Predictions of a model fitted to DFT for materials that may not exist

[ML-r2SCAN+rVV10] Sr(H2AsO2)2 (C2/c, no. 15), at 300 K: isotopically pure κ_ph = 1.86 W/m·K
[ML-r2SCAN+rVV10 with HSE06 band edges] WSi2(110)/1L ZrSe2 (remark: this method failed a lab check): electron barrier height = 0.30 eV